Estimated by a model fitted to DFT

1. 4H-SiC [P63mc], vanadium (V, which isn't a vacancy) on C's site next to vanadium (V, which isn't a vacancy) on Si's site: ML-predicted DFT-HSE06 (remark: shallow levels aren't counted) transition level above valence band (+3/+2) 0.01 eV
2. monoclinic HfO2 [P21/c], single Zr atom replacing Hf directly beside a single Te atom replacing O: surrogate HSE06 (remark: shallow levels aren't counted) +2/0 level relative to the VBM 2.01 eV
3. baddeleyite (ZrO2), N on O's site next to Si on O's site: ML-estimated HSE06 (remark: shallow levels aren't counted) +5/+3 level, VBM-referenced 2.41 eV
4. diamond cubic Si [Fd-3m], Pd atom occupying a Si site next to a Se_Si substitution: estimated HSE06 (remark: shallow levels aren't counted) location of ε(+2/+1) above the valence band edge 0.26 eV
5. corundum (Al2O3), single F interstitial directly beside a single Li atom replacing Al: ML-HSE06 (remark: shallow levels aren't counted) transition level above valence band (0/-1) 1.34 eV
6. Hf0.5Zr0.5O2 in hafnia's polar orthorhombic form, with Hf and Zr in alternate (001) planes, complex of the O vacancy and an extra, interstitial K atom: ML-predicted HSE06 (remark: shallow levels aren't counted) transition level above valence band (-1/-2) 5.48 eV
7. β-Si3N4, Ta_Si substitution next to interstitial H: surrogate HSE06 (remark: shallow levels aren't counted) 0/-1 ionization level above the VBM 4.59 eV
8. wurtzite GaN, silver substituting for gallium paired with substitutional boron on the gallium sublattice: ML-predicted HSE06 (remark: shallow levels aren't counted) transition level above valence band (-1/-2) 1.75 eV
9. β-Ga2O3, Zn_Ga-Cu_i complex: surrogate HSE06 (remark: shallow levels aren't counted) location of ε(+2/+1) above the valence band edge 0.34 eV
10. wurtzite AlN [P63mc], As_N-S_N complex: surrogate HSE06 (remark: shallow levels aren't counted) transition level above valence band (+2/+1) 0.98 eV
11. bixbyite In2O3, first-neighbour pair formed by substitutional P on the O site and a single Nb atom replacing In: ML-estimated HSE06 (remark: shallow levels aren't counted) (+7/+5) level measured from the valence band maximum 0.87 eV
12. hafnon, HfSiO4, silicon at a hafnium site beside sodium at a silicon site: ML-estimated HSE06 (remark: shallow levels aren't counted) ε(-2/-3) − E_V 2.8 eV